Surrogate-model predictions

formula	method	remark	work of separation [J/m^2]
SmRh(111) [Pm-3m] grown on BaZrO3(100) [Pm-3m]	ML-estimated r²SCAN+rVV10	this method failed a lab check: work of separation	2.1
TiO2(101) [I4_1/amd] grown on P(010) [Cmce]	ML-estimated r²SCAN+rVV10	-	0.3
CuS2(110) [Pa-3] grown on SrZrO3(110) [Pm-3m]	ML-estimated r²SCAN+rVV10	this method failed a lab check: work of separation	1.3
Pm-3m PbTiO3(100) on Cmcm La3TaO7(100)	ML-estimated r²SCAN+rVV10	-	1.8
Ir(100) [Fm-3m] grown on Bi2MgO6(100) [P4_2/mnm]	ML-estimated r²SCAN+rVV10	this method failed a lab check: work of separation	3.5
F-43m InP(110) on Fm-3m NaI(100)	ML-estimated r²SCAN+rVV10	-	0.2
Nb2Se(100) [C2/m] grown on CoGa(110) [Pm-3m]	ML-estimated r²SCAN+rVV10	-	2.2
Cr3Si(100) [Pm-3n] grown on Ta3B2(110) [P4/mbm]	ML-estimated r²SCAN+rVV10	-	5.2